Properties predicted by machine learning for possibly hypothetical materials (not simulated directly)

* Hf$_{2}$BeC$_{2}$ in R3m: ML-DFT (r2SCAN) ħω_p 3.51 eV
* TaWMo in Fmm2: ML-DFT (r2SCAN) ħω_p 7.08 eV